Machine-learning estimates:

ordered Rb0.5Na0.5GaH4 (space group C2/m) by ML-DFT-r2SCAN → effective mass (holes) 2.21 m_0
Li6SbS5At (space group P1) by ML-DFT-r2SCAN → effective mass (holes) 1.85 m_0
ordered Sr0.5Ca0.5Ti2ZnO6 (space group Pm) by ML-DFT-r2SCAN → effective mass (holes) 2.22 m_0
MgO2 (space group Pa-3) by ML-r2SCAN+U → effective mass (holes) 3.08 m_0
Cs2Ta2O3F6 (space group P3_121) by ML-DFT-r2SCAN → effective mass (holes) 6.8 m_0
KCdScBr6 (space group P-31c) by ML-r2SCAN+rVV10 → effective mass (holes) 5.7 m_0
Mg3N2 (space group R-3m) by ML-DFT-r2SCAN → effective mass (holes) 1.45 m_0
MgS2O6F2 (magnesium fluorosulfate) (space group P-1) by ML-r2SCAN+rVV10 → effective mass (holes) 7.6 m_0
Sr3P2Se6 (space group C2/c) by ML-r2SCAN, without spin-orbit coupling, averaged at 300 K, over all directions → direction-averaged hole mass 1.52 m_0
PbTh2S5 (space group P2_1/c) by ML-DFT-r2SCAN → effective mass (holes) 1.11 m_0
InCr5O9 (space group P-3) by ML-r2SCAN+U → effective mass (holes) 9.2 m_0
C3H4N2OS (space group P21/c) by ML-r2SCAN+rVV10 → effective mass (holes) 5.0 m_0
Co2Mn3P6TeO24 (space group P1) by ML-r2SCAN+U → effective mass (holes) 7.5 m_0
Sr8BiPO12 (space group Pm-3m) by ML-DFT-HSE06 → effective mass (holes) 0.79 m_0
LiIn5S8 (space group F-43m) by ML-r2SCAN+rVV10 → effective mass (holes) 1.66 m_0
Na3Zn(CO3)(PO4) (space group P2_1/m) by ML-DFT-r2SCAN → effective mass (holes) 10.1 m_0
K3AsS4 (potassium thioarsenate) (space group Pnma) by ML-r2SCAN+rVV10 → effective mass (holes) 2.86 m_0
Sn2SeS (space group P21/m) by ML-DFT-r2SCAN → effective mass (holes) 0.42 m_0
BiPaO4 (space group Cmcm) by ML-DFT-r2SCAN → effective mass (holes) 1.19 m_0
Rb3CeAc2S6 (space group C2/m) by ML-r2SCAN+rVV10 → effective mass (holes) 48 m_0
C13Br19F2NO5 (space group P-1) by ML-r2SCAN+rVV10 → effective mass (holes) 7.1 m_0
Cs2LiAsS4 (space group C2/m) by ML-r2SCAN+rVV10 → effective mass (holes) 2.36 m_0
Na3Ca(CO3)(PO4) (space group P2_1/m) by ML-DFT-r2SCAN → effective mass (holes) 13.3 m_0
Li5AsO4Br2 (space group Amm2) by ML-DFT-r2SCAN → effective mass (holes) 3.3 m_0